Values estimated by a neural network for materials that may not exist:

With ML-r2SCAN, we obtain for Mg₂RuH₄ (Cmcm) a vibrational free energy (1000 K) of -71 meV/atom. Calculations on NiGaAl (Pnma) with ML-r2SCAN yield a rms Fermi velocity of 6.99 ×10⁵ m/s. With ML-r2SCAN+rVV10, we obtain for RbYMnO₃ (Pbca) an electron mass (along c) of 0.52 m_e. With ML-r2SCAN, we obtain for NiPd₃Zn₁₂ (P4/mmm) a width of hyperbolic range of 0.000 eV. With ML-r2SCAN, we obtain for Ca₂Os₃IrGa₄ (P-4m2) a cohesive energy with spin-orbit coupling of 4.70 eV/atom. With ML-r2SCAN, we obtain for BaGdAl₂PbIO₆ (P-1) a Debye temperature of the mean phonon frequency of 612 K. Calculations on a neutral iron vacancy (V_Fe) in TaTi₄Fe₉Rh₄ (I222) (in the iron-rich limit) with ML-r2SCAN yield a unrelaxed formation energy of 1.66 eV. With ML-r2SCAN, we obtain for PtAu₂ (I4/mmm) a states at Fermi level with spin-orbit coupling of 0.428 per eV per atom.